Machine-learning estimates, not calculations

Task: estimate the ML-r2SCAN+rVV10 result for P213 CoSi(111) on P4/mmm CoPt(101).
Answer: ideal work of separation 3.4 J m⁻²

Task: estimate the ML-r2SCAN+rVV10 result for Pnma Ru2Si(010) on P-6m2 MoC(10-10).
Answer: ideal work of separation 4.6 J m⁻²